These calculated values have been blurred a little, so none is exact.

The value we adopt for the approximate r2SCAN vacancy formation energy of diffusion of Pt-site Ni via Pt vacancies in platinum is about 1.0 eV.
The approximate r2SCAN vacancy formation energy for diffusion of Ti-site Ru via Ti vacancies in hcp titanium is about 2.16 eV.
The approximate r2SCAN value of the vacancy formation energy for diffusion of Ni-site Sn via Ni vacancies in nickel is 1.51 eV.
For diffusion of Ta-site W via Ta vacancies in bcc tantalum, approximate r2SCAN gives the vacancy formation energy as about 3.5 eV.
Q: What is the approximate r2SCAN vacancy formation energy for diffusion of Pt-site Zr via Pt vacancies in platinum? A: 0.8 eV.
For a system consisting of diffusion of Rh-site Mo via Rh vacancies in rhodium, the approximate r2SCAN vacancy formation energy is about 1.9 eV.
Turning to diffusion of Al-site In via Al vacancies in aluminum, the approximate r2SCAN vacancy formation energy amounts to about 0.51 eV.
The approximate r2SCAN vacancy formation energy for diffusion of Ag-site Ta via Ag vacancies in silver (remark: The lowest form has the vacancy as far from the guest as the definition allows, so they may repel, and be kept together only by the definition) is 0.6 eV.
For diffusion of Al-site Re via Al vacancies in aluminum (remark: The lowest form has the vacancy as far from the guest as the definition allows, so they may repel, and be kept together only by the definition), approximate r2SCAN gives the vacancy formation energy as 0.6 eV.
Q: What is the approximate r2SCAN vacancy formation energy for diffusion of Nb-site Ge via Nb vacancies in niobium? A: about 2.82 eV.
Here the vacancy formation energy for diffusion of Ti-site Ga via Ti vacancies in hcp titanium is given by approximate r2SCAN as 1.94 eV.
What does approximate r2SCAN give for the vacancy formation energy of diffusion of Rh-site Ge via Rh vacancies in rhodium? about 1.6 eV.
For Mg migration by the vacancy mechanism in Al (Fm-3m, fcc, on Al's site, paired with a vacancy of Al), the vacancy formation energy at the approximate r2SCAN level of theory is about 0.98 eV.
Within approximate r2SCAN, the vacancy formation energy for diffusion of Au-site Co via Au vacancies in gold comes to about 0.69 eV.
